Machine-learning estimates, not calculations

{"formula": "zinc-blende GaAs", "sg": "F-43m", "case": "O on As's site next to interstitial F", "xc": "estimated HSE06", "energy lowering upon pairing, O_As(+1) + F_i(-1) → O_As–F_i(0) [eV]": 1.33}
{"formula": "hexagonal La2O3", "sg": "P-3m1", "case": "Ti substituting for La adjacent to a single Ge atom replacing La", "xc": "surrogate HSE06", "remark": "shallow levels aren't counted", "0/-1 level, VBM-referenced [eV]": 3.95}
{"formula": "4H-SiC", "case": "Na on Si's site next to interstitial Na", "xc": "surrogate HSE06", "binding energy in the neutral charge state [eV]": 3.54}
{"formula": "germanium", "case": "Ru(i) carrying total charge +2", "xc": "estimated r2SCAN", "rate-limiting migration barrier [eV]": 0.97}
{"formula": "wurtzite ZnO", "case": "In_Zn-Li_i complex", "xc": "surrogate HSE06", "charge-neutral pair binding energy [eV]": -0.49}
{"formula": "orthorhombic YF3", "case": "Pd_i, q = +1", "xc": "ML-estimated r2SCAN", "migration barrier [eV]": 1.29}
{"formula": "sphalerite-type CdTe", "case": "La_Cd-P_Te pair", "xc": "ML-predicted HSE06", "binding energy (positive if they attract) (La_Cd(+1) + P_Te(-1) → La_Cd–P_Te(0)) [eV]": 0.61}
{"formula": "monoclinic ZrO2", "case": "complex of a F atom occupying an O site and substitutional Lu on the Zr sublattice", "xc": "surrogate HSE06", "remark": "shallow levels aren't counted", "+1/0 charge-state transition energy above the VBM [eV]": 0.27}
{"formula": "silicon", "case": "aluminum at a silicon site paired with a Na_i interstitial", "xc": "surrogate HSE06", "defect-pair binding energy for Al_Si(-1) + Na_i(+1) → Al_Si–Na_i(0) [eV]": 0.57}
{"formula": "HfZrO4", "sg": "Pc", "case": "Sc_Hf substitutional defect and the Hf monovacancy on neighbouring sites, an ordered alloy", "xc": "surrogate HSE06", "remark": "shallow levels aren't counted", "ε(-2/-3) measured down from the conduction band edge [eV]": 3.64}
{"formula": "In0.5Ga0.5As, with In and Ga in alternate (001) planes (the real alloy is mostly random)", "case": "single Ge atom replacing Ga as a nearest neighbour of Ag substituting for In", "xc": "estimated HSE06", "binding energy associated with Ag_In(-1) + Ge_Ga(+1) → Ag_In–Ge_Ga(0) [eV]": 0.32}
{"formula": "diamond", "case": "Te_C-Te_C complex", "xc": "ML-estimated HSE06", "energy gain upon Te_C(0) + Te_C(0) + e⁻ → Te_C–Te_C(-1) [eV]": 1.23}
{"formula": "alpha-quartz SiO2", "sg": "P3221", "case": "complex of the P_Si substitutional defect and Li substituting for Si at nearest-neighbour separation", "xc": "ML-HSE06", "binding energy of the pair in charge state -1 [eV]": 2.68}
{"formula": "alpha-GaN", "case": "Li interstitial beside the Ga vacancy", "xc": "ML-HSE06", "remark": "shallow levels aren't counted", "0/-1 level relative to the VBM [eV]": 1.05}
{"formula": "beta-Ga2O3", "case": "first-neighbour pair formed by substitutional Na on the Ga site and the Cl_i defect", "xc": "ML-predicted HSE06", "binding energy (positive if they attract) (between neutral defects) [eV]": 3}
{"formula": "antiferrodistortive SrTiO3", "case": "manganese on the titanium site paired with a beryllium interstitial", "xc": "ML-estimated HSE06", "binding energy of the +4 complex [eV]": -0.07}